Estimated by a model fitted to DFT

surrogate r2SCAN+rVV10 gives a cubic YbHg(100)/α-B6O(10-11) junction (remark: this method failed a lab check: work of separation) a work of separation of 3.22 J m-2.

surrogate r2SCAN+rVV10 predicts that a tetragonal ZrSiSe(001)/orthorhombic SrSnO3(010) junction (remark: this method failed a lab check: work of separation) has a work of separation of 0.45 J m-2.

surrogate r2SCAN+rVV10 gives a tetragonal NbPd3(101)/hexagonal Si3N4(10-10) junction (remark: this method failed a lab check: work of separation) a work of separation of 3.5 J m-2.

surrogate r2SCAN+rVV10 gives a fcc Cu(100)/CsCl-type ThTe(110) junction a work of separation of 2.19 J m-2.

surrogate r2SCAN+rVV10 gives P-421c Pd4Se(110) on P63/mmc MnAs(10-10) a work of separation of 2.57 J m-2.

surrogate r2SCAN+rVV10 gives a monoclinic Co2Al9(001)/tetragonal GeO2(100) junction (remark: this method failed a lab check: work of separation) a work of separation of 1.95 J m-2.

surrogate r2SCAN+rVV10 gives a bcc Cs(100)/tetragonal MoSi2(001) junction a work of separation of 0.8 J m-2.

surrogate r2SCAN+rVV10 predicts that Fm-3m Al(111) on R-3 CaSnF6(11-20) (remark: this method failed a lab check: work of separation) has a work of separation of 1.59 J m-2.

surrogate r2SCAN+rVV10 gives a tetragonal Zr2Ni(101)/bcc W(100) junction a work of separation of 5.23 J m-2.

surrogate r2SCAN+rVV10 predicts that a cubic YbHg(110)/cubic Na2S(110) junction (remark: this method failed a lab check: work of separation) has a work of separation of 0.88 J m-2.

surrogate r2SCAN+rVV10 gives a pyrochlore Bi2Ru2O7(111)/trigonal TiTe2(0001) junction a work of separation of 0.81 J m-2.

surrogate r2SCAN+rVV10 predicts that a CsCl-type TbZn(100)/hexagonal TaSi2(0001) junction has a work of separation of 3.45 J m-2.

surrogate r2SCAN+rVV10 predicts that a 1T'-MoTe2(001)/cubic Cs2PbCl6(111) junction (remark: this method failed a lab check: work of separation) has a work of separation of 0.24 J m-2.

surrogate r2SCAN+rVV10 gives a MAX-phase Ti2AlN(10-10)/orthorhombic BaTiO3(100) junction (remark: this method failed a lab check: work of separation) a work of separation of 1.68 J m-2.

surrogate r2SCAN+rVV10 predicts that a fcc Co(100)/cubic Mg2Ge(110) junction (remark: this method failed a lab check: work of separation) has a work of separation of 2.72 J m-2.

surrogate r2SCAN+rVV10 gives Pnma Cr3C2(001) on I-42d ZnSiAs2(100) (remark: this method failed a lab check: work of separation) a work of separation of 2.28 J m-2.

surrogate r2SCAN+rVV10 gives a tetragonal CuAu(110)/orthorhombic YGe(001) junction a work of separation of 2.48 J m-2.

surrogate r2SCAN+rVV10 gives a film of Tl(0001) on Mo-terminated Mo3Si(110) (remark: this method has passed no lab check, and failed one on pairs that react) a work of separation of 2.23 J m-2.

surrogate r2SCAN+rVV10 gives a bcc Li(110)/fluorite CaF2(111) junction (remark: this method failed a lab check: work of separation) a work of separation of 0.56 J m-2.

surrogate r2SCAN+rVV10 predicts that a hexagonal Ta2GaC(0001)/rhombohedral HgIn(11-20) junction has a work of separation of 2.75 J m-2.

surrogate r2SCAN+rVV10 predicts that an orthorhombic InS(010)/rhombohedral RbPrSe2(0001) junction has a work of separation of 0.41 J m-2.

surrogate r2SCAN+rVV10 predicts that a δ-NbN(100)/cubic La(111) junction has a work of separation of 2.4 J m-2.

surrogate r2SCAN+rVV10 gives an α-V3S(110)/cubic MgAu(110) junction a work of separation of 2.1 J m-2.

surrogate r2SCAN+rVV10 gives P6/mmm NdGa2(10-11) on R-3m Ti5Al2C3(0001) a work of separation of 3.11 J m-2.